Machine-learning estimates, not calculations

formula & theory & remark & ideal work of separation (W$_{sep}$) [J m⁻²] \\
\hline
I4/mmm TiGa3(112) on Fm-3m KF(100) & ML-predicted r2SCAN+rVV10 & this method failed a lab check: work of separation & 0.58 \\
Cr$_{5}$B$_{3}$(001) (I4/mcm) deposited on BaTe$_{3}$(001) (P-42$_{1}$m) & ML-predicted r2SCAN+rVV10 & this method failed a lab check: work of separation & 2.8 \\
SmRh(100) (Pm-3m) deposited on Pt$_{2}$Ge(10-11) (P-62m) & ML-predicted r2SCAN+rVV10 & - & 3.84 \\
I4mm Pb2ZrTiO6(110) [perovskite (100)] on F-43m AlAs(110) & ML-predicted r2SCAN+rVV10 & - & 1.39 \\